Estimates for ideal, clean interfaces

ML-estimated r2SCAN+rVV10 predicts that Pd(111)/K-terminated cubic perovskite-structured KMgF3(001) (remark: this method failed a lab check: a work of adhesion's change between two substrates) has a work of separation W_sep of 0.38 J/m2.